Predictions of a model fitted to DFT for possibly hypothetical materials.

ML-r²SCAN+rVV10 run on amorphous Zr55Si34Al11 oxide (remark: a learned potential made the glass) finished: elastic modulus = 107 GPa